Predictions of a model fitted to DFT for known or invented materials (not first-principles results).

When CoCu2Ga3Ir2 (Immm, no. 71) is calculated with ML-r2SCAN, the estimated E_gap is 0.00 eV.

When amorphous GaTiWOx (Ga:Ti:W = 54:38:8) is calculated with ML-r²SCAN+rVV10 (remark: a learned potential made the glass), the formation energy per atom is -2.54 eV/atom.

When BGeO5P (P2_1/c, no. 14) is calculated with ML-r2SCAN, the ion-clamped dielectric constant (r²SCAN) is 3.04.

We ran ML-r2SCAN on Au4Ba3Sn4 (Immm, no. 71) and found that its ωp is 3.38 eV.

We ran ML-r²SCAN+rVV10 on C12H12GdNaO12 (C2221) and found that its effective mass (holes) is 3.22 m_0.

When P2Se6Ti (R3, no. 146) is calculated with ML-r²SCAN and r²SCAN+rVV10, the static k value is 12.9.

We ran ML-r²SCAN+rVV10 with HSE06 band edges on Cmcm YGe3(010) on F-43m NdPdBi(110) (remark: this method failed a lab check; 4f levels left out) and found that its electron Schottky barrier is 0.29 eV.

When the (11-20) surface of CGaTaV (P-6m2, no. 187) is calculated with ML-r2SCAN, the E_surf is 2.37 J m⁻².

We ran an ML model of a learned potential on amorphous Si-Y-Al-O-N (cation ratio Si:Y:Al = 57:22:21, N/(N+O) = 0.27) and found that its volumetric mass density is 3.32 g/cm³.

We ran ML-r2SCAN on O6Ru2Zr (Pbcn, no. 60) and found that its formation enthalpy is -1.95 eV/atom.

When AgGa4Zn4 (I4/mmm, no. 139) is calculated with ML-r2SCAN, the ωp is 9.18 eV.

We ran ML-DD-RSH-CAM on Si_Ga in Ga2InP3 (Cc, no. 9) (remark: further charges may be stable) and found that its E(1+/0) - E_VBM is 2.14 eV.